* GaSb$_{0.3125}$As$_{0.6875}$/GaP$_{0.8125}$As$_{0.1875}$ heterostructure, strained to GaP (001): ML-HSE06 + SOC (remark: this method failed a lab check) E$_{c}$(GaAs$_{0.1875}$P$_{0.8125}$) - E$_{c}$(GaAs$_{0.6875}$Sb$_{0.3125}$) 0.2 eV
* In$_{0.25}$Al$_{0.4375}$Ga$_{0.3125}$N/AlN heterostructure, strained to ZnO (0001): ML-HSE06 + SOC (remark: this method failed a lab check) E$_{c}$(AlN) - E$_{c}$(In$_{0.25}$Al$_{0.4375}$Ga$_{0.3125}$N) 1.5 eV
* Ga$_{0.5}$Al$_{0.5}$As/In$_{0.0625}$Al$_{0.9375}$As$_{0.75}$P$_{0.25}$ heterostructure, strained to GaAs (001): ML-HSE06 + SOC (remark: this method failed a lab check) E$_{c}$(In$_{0.0625}$Al$_{0.9375}$As$_{0.75}$P$_{0.25}$) - E$_{c}$(Al$_{0.5}$Ga$_{0.5}$As) -0.3 eV
* ZnSe/Al$_{0.1875}$Ga$_{0.8125}$As$_{0.9375}$Sb$_{0.0625}$ heterostructure, strained to AlAs$_{0.4375}$P$_{0.5625}$ (110): ML-HSE06 + SOC (remark: this method failed a lab check) E$_{c}$(Al$_{0.1875}$Ga$_{0.8125}$As$_{0.9375}$Sb$_{0.0625}$) - E$_{c}$(ZnSe) 0.1 eV